Calculated results with some random noise added

{"formula": "baddeleyite-type HfO2", "case": "pair made of Lu replacing Hf and W replacing Hf (Lu_{Hf}–W_{Hf})", "xc": "approximate HSE", "Eb ((Lu_{Hf}–W_{Hf})^+1 from Lu_{Hf}^-1 + W_{Hf}^+2, positive means attraction) [eV]": 0.32}
{"formula": "SiC", "sg": "F-43m", "case": "Zn migration by the interstitial mechanism, 3C, charge +2", "xc": "approximate HSE", "migration barrier for 3D diffusion [eV]": 2.33}
{"formula": "Al2O3", "sg": "R-3c", "case": "In migration by the interstitial mechanism, corundum, charge +3", "xc": "approximate r²SCAN", "migration barrier for 3D diffusion [eV]": 3.13}
{"formula": "monoclinic ZrO2", "case": "pair made of Cl replacing O and a vacant Zr site (Cl_{O}–Va_{Zr})", "xc": "approximate HSE", "remark": "Cl_O–v_Zr can rearrange into a lower defect; the host may rearrange around v_Zr(-2); v_Zr can rearrange into a lower defect", "Eb ((Cl_{O}–Va_{Zr})^-1 from Cl_{O}^+1 + Va_{Zr}^-2, positive means attraction) [eV]": 3.19}
{"formula": "wurtzite GaN", "case": "pair made of Cd replacing Ga and Ge replacing Ga (Cd_{Ga}–Ge_{Ga})", "xc": "approximate HSE", "trap depth Ec − Et (+1/0) [eV]": 3.3}
{"formula": "alpha-quartz SiO2", "sg": "P3221", "case": "As on Si's site next to Zr on Si's site", "xc": "approximate HSE", "remark": "the host may rearrange around As_Si–Zr_Si(-1)", "Eb ((As_{Si}–Zr_{Si})^-1 from As_{Si}^-1 + Zr_{Si}^0, positive means attraction) [eV]": 1.05}
{"formula": "monoclinic ordered Hf0.5Zr0.5O2", "sg": "#7", "case": "pair made of F replacing O and Ti replacing Hf (F_{O}–Ti_{Hf}), ordered alloy", "xc": "approximate HSE", "Eb ((F_{O}–Ti_{Hf})^0 from F_{O}^+1 + Ti_{Hf}^-1, positive means attraction) [eV]": 0.56}
{"formula": "monoclinic Ga2O3", "case": "pair made of Hf replacing Ga and Zn replacing Ga (Hf_{Ga}–Zn_{Ga})", "xc": "approximate HSE", "trap level Et − Ev (+1/0) [eV]": 0.83}